Estimates, from a fitted model

ML-estimated Debye temperature [K]
intermetallic Bi₀.₉₈Au₀.₀₂, 116
Tl₃FeRe₃Cl₁₇ (thallium iron rhenium chloride), 141
BaFe₁.₉₈Sc₀.₀₂Se₂O, 232
intermetallic Sn₇Ti₃, 297
intermetallic Ni₃Pb, 279
Sr₂Mn₃P₂O₂, 309
Ni5B6, 648
intermetallic Ta₀.₂₆Zr₀.₇₄Co₂, 357
LiBaN (lithium barium nitride), 239
Ba2CoGe2, 195
intermetallic Rh₃In₁₄, 199
Ba₂MnZn₂P₂O₂, 276
Mg₃Sb₀.₄₉₇₅Bi₁.₁₉₄Al₀.₂₉₈₅Te₀.₀₁ (P3̄m1, #164), 203
Cmcm YRe2BC, 362
intermetallic NaLuAg₄, 191
intermetallic CePt₂, 223